Machine-learning estimates, not calculations

formula, symmetry, case, theory, result
monoclinic HfO2, P21/c, Ba on Hf's site next to interstitial C, ML-predicted hybrid DFT (HSE06), binding energy for (Ba_Hf–C_i) (q = -4) formed from Ba_Hf (q = -2) + C_i (q = -2) (energy cost of separating the pair) -0.29 eV
ZB GaAs, -, Zr atom occupying a Ga lattice site next to a S atom occupying an As lattice site, ML-hybrid DFT (HSE06), binding energy for neutral pair from neutral constituents (energy cost of separating the pair) 0.33 eV
quartz (SiO2), #154, interstitial N next to an Al atom occupying a Si lattice site, ML-hybrid DFT (HSE06), binding energy for neutral pair from neutral constituents (energy cost of separating the pair) 3.07 eV
4H-SiC, -, Sr atom occupying a Si lattice site next to a Re atom occupying a Si lattice site, ML-predicted hybrid DFT (HSE06), binding energy for (Re_Si–Sr_Si) (q = +2) formed from Re_Si (q = +2) + Sr_Si (q = 0) (energy cost of separating the pair) 0.98 eV
zinc-blende InP, -, S atom occupying a P lattice site next to a F atom occupying a P lattice site, ML-predicted hybrid DFT (HSE06), "binding energy for n-type limit, EF = Ec (energy cost of separating the pair) 0.5 eV"
wurtzite AlN, -, interstitial Co next to a Fe atom occupying an Al lattice site, ML-predicted hybrid DFT (HSE06), binding energy for (Fe_Al–Co_i) (q = +2) formed from Fe_Al (q = 0) + Co_i (q = +2) (energy cost of separating the pair) 0.34 eV
cubic BN, -, interstitial O next to interstitial K, ML-predicted hybrid DFT (HSE06), binding energy for neutral pair from neutral constituents (energy cost of separating the pair) 2.44 eV
zinc-blende AlAs, #216, P atom occupying an As lattice site next to a K atom occupying an Al lattice site, ML-hybrid DFT (HSE06), binding energy for (K_Al–P_As) (q = -2) formed from K_Al (q = -2) + P_As (q = 0) (energy cost of separating the pair) 0.33 eV
2H-MoS2, -, interstitial Be next to a Mg atom occupying a Mo lattice site, surrogate hybrid DFT (HSE06), binding energy for (Mg_Mo–Be_i) (q = 0) formed from Mg_Mo (q = -2) + Be_i (q = +2) (energy cost of separating the pair) 2.31 eV
beta-Si3N4, -, Y atom occupying a Si lattice site next to a Ba atom occupying a Si lattice site, ML-hybrid DFT (HSE06), binding energy for neutral pair from neutral constituents (energy cost of separating the pair) 1.38 eV
rutile SnO2, P42/mnm, P on O's site next to interstitial N, estimated hybrid DFT (HSE06), binding energy for (P_O–N_i) (q = +6) formed from P_O (q = +5) + N_i (q = +1) (energy cost of separating the pair) 0.17 eV
diamond (C), -, interstitial vanadium next to a substitutional Cu dopant, ML-hybrid DFT (HSE06), binding energy for (Cu_C–vanadium_i) (q = +1) formed from Cu_C (q = 0) + vanadium_i (q = +1) (energy cost of separating the pair) 4.81 eV
Si2N2O, Cmc21, Ge on Si's site next to interstitial K, surrogate hybrid DFT (HSE06), "binding energy for n-type limit, EF = Ec (energy cost of separating the pair) -0.04 eV"
wurtzite GaN, -, N self-interstitial next to a Cl atom occupying a N lattice site, estimated hybrid DFT (HSE06), binding energy for neutral pair from neutral constituents (energy cost of separating the pair) 1.92 eV
rutile GeO2, #136, interstitial Be next to a vacancy on the Ge sublattice, estimated hybrid DFT (HSE06), binding energy for neutral pair from neutral constituents (energy cost of separating the pair) 8.04 eV
InGaZnO4, #10, "interstitial Li next to a Ba atom occupying a Zn lattice site, an ordered alloy", ML-estimated hybrid DFT (HSE06), "binding energy for p-type limit, EF = Ev (energy cost of separating the pair) -0.43 eV"